{"compound": "CdZnSi2P4", "space_group": "I-4", "method": "ML-r²SCAN", "electron polaron mass [m_e]": 0.371}
{"compound": "Sr3Sn2Ga3", "space_group": "Cmcm", "method": "ML-r²SCAN", "resistivity times mean free path [×10⁻¹⁶ Ω m²]": 39.7}